Surrogate-model predictions

Compound	Theory	Remark	Interfacial work of separation [J m⁻²]
lanthanum(001)/tungsten dioxide (111) (tugarinovite structure)	ML-estimated r2SCAN+rVV10	this method has passed no lab check, and failed one on pairs that react	2.42
TmIn3(111) [Pm-3m]/dysprosium dihydride (111) [Fm-3m]	ML-estimated r2SCAN+rVV10	-	1.6
Pt3Si(110) [C2/m]/hafnium(10-11) [P63/mmc]	ML-estimated r2SCAN+rVV10	-	5.2
zirconium(10-11) [P63/mmc]/potassium bromate (11-20) [R3m]	ML-estimated r2SCAN+rVV10	this method failed a lab check: work of separation	8.57